Estimates for ideal, clean interfaces

[surrogate r2SCAN+rVV10] Fm-3m DyH2(111) on P-3m1 SiTe2(01-11): work of separation = 1.43 J/m²
[surrogate r2SCAN+rVV10] TaN(10-10) (P-6m2) deposited on CsCl-type LiTl(100): work of separation = 1.74 J/m²
[surrogate r2SCAN+rVV10] C49 ZrSi₂(001) deposited on cubic NiAl(110): work of separation = 2.75 J/m²
[surrogate r2SCAN+rVV10] cubic TiRu(110) deposited on fcc Co(111): work of separation = 4.85 J/m²